Source of all values: a machine-learned model estimating the named method's output, not calculations or measurements. Some random noise has been added.

When tantalum hemicarbide (01-12) coated with cerium (001), with chlorine at 1 monolayer coverage at the boundary (remark: this method has passed no lab check, and failed one on pairs that react) is treated with ML-predicted r2SCAN+rVV10, the work of separation is about 1.31 J m-2.
In ML-predicted HSE06, the Eb (> 0 is attractive) for neutral pair from neutral constituents associated with a pair made of interstitial Ta and interstitial Ta in bixbyite In2O3 is 0.1 eV.
For the relaxed film-substrate work of separation of magnesium (0001) on Ti-terminated Ti2AlN (0001) with 9.1 atoms/nm² of nitrogen trapped beneath the film (remark: not checked against measurements), ML-predicted r2SCAN yields 3.0 J m-2.
Note that the ML-predicted r2SCAN dopant segregation energy (best interface site relative to the semiconductor interior, negative if the interface is preferred) for an interstitial fluorine atom located at the silicon (110)/iridium monosilicide (MnP type) boundary (remark: an idealized interface) is -1.7 eV.
The ML-predicted HSE06 value of the binding energy (positive if they attract) (between neutral defects) for the (Mo_N + Cl_i) complex in sinoite (disilicon dinitride oxide) is 2.3 eV.
For palladium (111)/polar orthorhombic hafnia-type hafnium oxide (210) with 9.6 atoms of boron per square nanometre between film and substrate (remark: not checked against measurements), the ML-predicted r2SCAN impurity-modified work of separation is 1.5 J m-2.
Our ML-predicted HSE06 estimate of the E_b for neutral pair from neutral constituents (positive means attraction) for a complex of W at a substitutional site and the Ta interstitial in diamond cubic Si is 2.32 eV.
In ML-predicted r2SCAN, the segregation energy (final minus initial energy as the dopant leaves the semiconductor interior for the best interface site) associated with substitutional selenium on the Si site at the interface of silicon (111) with an overlayer of Ag3Sb (remark: an idealized interface) is -1.9 eV.
The ML-predicted r2SCAN data give the separation energy per unit area (after relaxation, impurity kept on the side that minimizes the energy) for the interface between gold (111) and MoN-terminated molybdenum mononitride (11-20) containing oxygen at a dose of 8.1e14 cm^-2 (remark: not checked against measurements) as 0.3 J m-2.
